ML estimates for possibly hypothetical materials (not simulated directly):

With ML-r²SCAN+rVV10, we obtain for Be3Zn3In2TeS8 (P-1) (calculated at 300 K) a median velocity of the phonons responsible for heat conduction of 2.56 km/s.
Calculations on CdMgFeF7 (P2/c) (calculated at 300 K) with ML-r²SCAN+U yield a median velocity of the phonons responsible for heat conduction of 2.41 km/s.
Calculations on KEuO2 (C222) (calculated at 300 K) with ML-r2SCAN meta-GGA yield a median velocity of the phonons responsible for heat conduction of 2.47 km/s.
With ML-r2SCAN meta-GGA, we obtain for La3NiInS7 (P63) (at 300 K) a median velocity of the phonons responsible for heat conduction of 2.16 km/s.